According to ML-r2SCAN+rVV10, a Zr<sub>5</sub>Si<sub>3</sub> (10-10)/SrTiO<sub>3</sub> (100) junction (remark: this method failed a lab check) has an interface separation energy of 2.87 J/m^2.

According to ML-hybrid DFT (HSE06), Cl<sub>O</sub> in Zn<sub>2</sub>AlO<sub>2</sub>N in Cmc2<sub>1</sub> (remark: further charges may be stable) has a (+1/0) defect level above the top of the valence band of 3.31 eV.

At the ML-r2SCAN+rVV10 with HSE06 band edges level, F-43m AgI(110) on P-4m2 InGaP2(100) [zincblende (110)] shows a hole barrier from AgI into InGaP<sub>2</sub> of -0.44 eV.

At the ML-r2SCAN with HSE06 band edges level, Ga<sub>Sr</sub> in strontium gallium oxide Sr<sub>3</sub>Ga<sub>2</sub>O<sub>6</sub> in I4/mmm (at the chemical potential limit most favorable to the defect) (remark: further charges may be stable) shows a defect formation enthalpy with the Fermi energy at midgap of 0.96 eV.